Neural-network predictions.

* tetragonal Ti5Si4(101) on top of orthorhombic V3B4(001), lattice match 2: ML-r²SCAN+rVV10 CPD 0.40 eV